Estimated by a model fitted to DFT

Task: estimate the estimated r2SCAN+rVV10 result for a film of Ta2GaC(0001) (P6_3/mmc) on Pt2Si(112) (I4/mmm).
Answer: work of separation 4.63 J m⁻²

Q: What does estimated r2SCAN+rVV10 give for Pd(111) on Al-ended Ta2AlC(0001) (211 MAX structure) (remark: this method has passed no lab check, and failed one on pairs that react)?
A: The work of separation is 4.9 J m⁻².

Q: What does estimated r2SCAN+rVV10 give for I4/mcm TiSb2(110) on Fm-3m Li2O(111) (remark: this method failed a lab check: work of separation)?
A: The work of separation is 0.45 J m⁻².

Task: estimate the estimated r2SCAN+rVV10 result for R-3m PtCoO2(01-12) on I-42d CdSnP2(100) (remark: this method failed a lab check: work of separation).
Answer: work of separation 1.35 J m⁻²

Q: What does estimated r2SCAN+rVV10 give for I4/mmm Mn2Au(001) on I222 Ag2BaSnS4(001) (remark: this method failed a lab check: work of separation)?
A: The work of separation is 1.87 J m⁻².

Q: What does estimated r2SCAN+rVV10 give for a film of Co2FeSi(100) (Fm-3m) on Bi2TeO6(010) (Cmce) (remark: this method failed a lab check: work of separation)?
A: The work of separation is 3.68 J m⁻².

Task: estimate the estimated r2SCAN+rVV10 result for a film of MgTe2(100) (Pa-3) on NaF(100) (Fm-3m).
Answer: work of separation 0.2 J m⁻²

Task: estimate the estimated r2SCAN+rVV10 result for a film of Ir4Si5(001) (P2_1/m) on Ti3Se4(11-20) (P6_3/m).
Answer: work of separation 1.22 J m⁻²

Q: What does estimated r2SCAN+rVV10 give for a film of BiTi8O7(010) (Cmmm) on SrAgP(0001) (P6_3/mmc) (remark: this method failed a lab check: work of separation)?
A: The work of separation is 1.35 J m⁻².

Task: estimate the estimated r2SCAN+rVV10 result for P63/mmc Re(0001) on I4122 CdAs2(110) (remark: this method failed a lab check: work of separation).
Answer: work of separation 2.51 J m⁻²

Task: estimate the estimated r2SCAN+rVV10 result for Fm-3m Pt(100) on R-3m RbDyO2(10-11) (remark: this method failed a lab check: work of separation).
Answer: work of separation 0.76 J m⁻²

Q: What does estimated r2SCAN+rVV10 give for Pm-3n W(100) on Im-3m Mo(110)?
A: The work of separation is 5.89 J m⁻².